P4/nmm BiOCl(001) on a F-43m ScPtSb(100) substrate was studied in ML-r2SCAN+rVV10 with HSE06 band edges, where its valence offset (film less substrate) equals -3.96 eV.

R-3m Sb2Te3(0001) on Immm RbO(011), fit 2 was studied in ML-r2SCAN+rVV10 with HSE06 band edges, where its valence offset (film less substrate) equals 0.34 eV.